Estimates for ideal, clean interfaces

Calculations on orthorhombic LaOS(110) covered by cubic YbHg(100) with ML-r²SCAN+rVV10 (remark: this method failed a lab check: work of separation) yield an ideal work of separation of 2.73 J/m2.
With ML-r²SCAN+rVV10, we obtain for cubic PtAl(100) covered by monoclinic HfTe3(001) an ideal work of separation of 0.91 J/m2.